Surrogate-model predictions

compound  theory  remark  work of separation [J m⁻²]
MoTe₂(001) [P2₁/m]/BaMg₂Bi₂(101̄1) [P3̄m1] interface  estimated r²SCAN+rVV10  this method failed a lab check: work of separation  0.41
BeO(101̄0) covered by Tl(0001)  estimated r²SCAN+rVV10  this method failed a lab check: a work of adhesion's change between two substrates  0.45
Ca(111) on HfO2(101) (tetragonal zirconia structure)  estimated r²SCAN+rVV10  this method failed a lab check: a work of adhesion's change between two substrates  1.06
I4/mmm Gd2BiO2(001) on P63/mmc NiSb(10-10)  estimated r²SCAN+rVV10  -  2.22